Calculated results with some random noise added

4H-carborundum, interstitial vanadium diffusion, q=0, unpaired electrons: 1 | approximate hybrid DFT (HSE06) (remark: The lowest form's or the saddle's largest moves, in the smaller cell and then in HSE06, add up to over 0.8 Å, so HSE06's value is less sure) | barrier to migration along the (0 0 1) plane 3.28 eV
YF3 (Pnma), Mg atom at an interstitial site [+2], orthorhombic | approximate HSE06 | migration barrier (along [0 1 0]) 1.25 eV
Ga2O3 (C2/m), Ta in interstitial configuration carrying total charge +3, β-phase | approximate HSE06 (remark: In r2SCAN a form with the displaced host atom further from the guest, or the host further rearranged, lies up to 0.5 eV below the lowest compact form) | energy barrier for diffusion (excluding formation) (along [0 0 1]) 1.41 eV
TiC, N interstitial, rock-salt | approximate r2SCAN | long-range migration barrier (in all three dimensions) 2.95 eV
TiO2 (P42/mnm), migration of interstitial Au, rutile, charge +3 | approximate HSE06 (remark: The test that the top is a first-order saddle didn't settle) | energy barrier for diffusion (excluding formation) (along [0 0 1]) 1 eV
La2O3, interstitial Ta atom in the +2 charge state, hexagonal, unpaired electrons: 3 | approximate r2SCAN | activation energy for migration (within the (0 0 1) plane) 2.11 eV
wurtzite BeO, Au on interstitial sites, q = +1 | approximate r2SCAN | kinetic barrier to long-range diffusion (within the (0 0 1) plane) 0.71 eV
ZnSe, interstitial Mn atoms with charge +2, zinc-blende, unpaired electrons: 5 | approximate HSE06 | migration energy (in all three dimensions) 1.06 eV
InP, interstitial W atoms in the +1 charge state, zinc-blende, unpaired electrons: 1 | approximate r2SCAN (remark: The search reached its limit of time before it had tried every likely hop, so a lower path is likelier than usual; If the spin changes on the way, to 3 unpaired electrons, the barrier in r2SCAN could be as low as 0.95 eV; If the spin changes on the way, to 3 unpaired electrons, the barrier in HSE06 could be as low as 0.78 eV) | migration barrier (in all three dimensions) 1.61 eV
germanium, interstitial S carrying total charge 0 | approximate r2SCAN | energy barrier for diffusion (excluding formation) (in all three dimensions) 1.24 eV
AlN, diffusing Hf interstitials with charge +4, wurtzite | approximate HSE06 (remark: In r2SCAN a form with the displaced host atom further from the guest, or the host further rearranged, lies up to 0.6 eV below the lowest compact form) | migration barrier (within the (0 0 1) plane) 2.17 eV
SnO2, interstitial H atoms with charge +1, rutile | approximate r2SCAN | activation energy for migration (along [0 0 1]) 1.08 eV